A fitted model's guesses.

Tl2PbI4 (C2/m, #12), (201) surface plane / ML-r2SCAN+rVV10 / surface energy per unit area 0.21 J/m2
La4SnBiO (Cmcm, #63), (130) surface plane / ML-r2SCAN+rVV10 / work function Φ 2.99 eV
film of CuAu (101) on matlockite-structured LaOCl (001) / ML-r2SCAN+rVV10 (remark: this method failed a lab check) / separation work 0.42 J/m2
C8H15ClN4O3 (P-1, #2), Cl_H + H_Cl antisite pair, charge: 0 / ML-r²SCAN / antisite pair formation energy (nearby sites) 2.31 eV
C6H6CdINO3 (P-1, #2) / ML-r2SCAN+rVV10 / estimated E_g 3.24 eV
ordered Mg0.8Cd0.2Te (P2_1/c, #14), temperature: 300 / ML-r2SCAN+rVV10 / lattice contribution to the thermal conductivity at 300 K (directional average, single isotope per element, r2SCAN + BTE) 3.3 W/(m·K)
F-43m AlAs(110) on F-43m ScAuSn(110) / ML-r2SCAN+rVV10 with HSE06 band edges / valence band discontinuity ΔE_v (positive if higher in AlAs) -1.44 eV
Bi2Te2S (Pnma, #62), Te-on-Bi antisite (TeBi), optimal growth conditions for forming the defect / ML-r2SCAN+rVV10 with HSE06 band edges (remark: further charges may be stable) / energy of defect formation with the Fermi level at the gap centre 0.48 eV
amorphous Sc0.8Hf0.2O0.97N0.42 on monolayer MoS2 / ML-r2SCAN with hybrid band edges (remark: a learned potential made the glass; this method failed a lab check) / conduction-band offset ΔE_c (Sc0.8Hf0.2O0.97N0.42 relative to MoS2) 2.24 eV
Rb4Hf4SnO12 (P-3m1, #164) / ML-r²SCAN / ε(0) 14.4
BaPdIn (P2_13, #198), (110) surface plane / ML-r²SCAN / surface energy per unit area 0.63 J/m2
Pt3Nb deposited on HfO2, with 2 O/nm² at the interface / ML-r²SCAN (remark: a learned potential made the glass; this method failed a lab check) / effective work function (EWF) 4.83 eV
cadmium telluromolybdate (P-42_1m, #113), Cl incorporated on the O sublattice (ClO) / ML-HSE (remark: further charges may be stable) / (+/0) level relative to the valence band maximum 2.91 eV
Ru (P63/mmc), dilute Ni solute / ML-r²SCAN / heat of solution ΔH_sol from the pure element 0.51 eV
largely disordered Tl3Ni deposited on HfSiO4 / ML-r²SCAN (remark: a learned potential made the glass; this method failed a lab check) / effective work function (EWF) 4.06 eV
Sr2MgZn3 (Fmmm) / ML-r²SCAN / estimated E_g 0.00 eV
BaSn2S3 (P2_1/m, #11), (110) surface plane, from the bulk band edges / ML-r2SCAN+rVV10 / ionisation energy 4.37 eV
Fr2NaAlP2 (Ibam, #72) / ML-HSE / electronic contribution to the dielectric constant 6.00
Li3La15PRuAu18 (P-1) / ML-r²SCAN / estimated E_g 0.00 eV
Mg14CdZnO16 (Pmmm, #47) / ML-r2SCAN, quasi-harmonic to first order / mean linear thermal expansion coefficient at 300 K from r2SCAN 11.0 ppm/K
PrMg (100) (Pm-3m)/KBr (100) (Fm-3m) contact / ML-r2SCAN+rVV10 with HSE06 band edges (remark: this method failed a lab check; 4f levels left out) / E_c − E_F at the interface 0.44 eV
CoGe2Si2 (P4bm, #100), (100) surface plane / an ML model of the study of adsorption in HSE06+D4 (starting from r2SCAN's structures) / HSE06-D4 E_ad of F -1.13 eV
Li2Zn3S4 (P-42m, #111) / ML-r2SCANh / ε(0) 8.3
Y6MgMoO9 (P222) / ML-GGA-PBEsol / estimated E_g 0.00 eV
calcium metasilicate (C2/c, #15), interstitial H (H_i) / an ML model of the study of a defect (r2SCAN, against HSE06's band edges, with one trapped carrier's self-interaction removed) (remark: further charges may be stable) / defect formation energy E_f (E_F at midgap, most favorable chemical potentials) 1.10 eV
Sr0.5Pb0.5Zr0.75Hf0.25O3/BiScO3 on Ba0.5Pb0.5TiO3(001) / an ML model of a dielectric-dependent hybrid + spin-orbit coupling (remark: this method failed a lab check) / conduction band discontinuity ΔE_c (positive if higher in BiScO3) -0.48 eV
TiO2-doped MgO glass (18 mol% TiO2) / ML-r²SCAN (remark: a learned potential made the glass) / static dielectric constant 12.9
Sr3O(CO4) (I4/mcm, #140) / ML-HSE / estimated E_g 5.60 eV
AgHg2GaS4 (I-42m, #121), Mg incorporated on the Ga sublattice (MgGa) / ML-HSE (remark: further charges may be stable) / acceptor ionization energy (0/-) 0.06 eV
Ba4La2Hf2S3O9 (C2/m, #12) / ML-HSE / estimated E_g 3.29 eV
Cs2CeIn2As4 (C2/m, #12) / ML-r²SCAN / electronic contribution to the dielectric constant 9.3
ordered Rb0.625K0.375H (P6_3/mmc, #194) / ML-r2SCAN+rVV10 / formation energy -0.26 eV atom⁻¹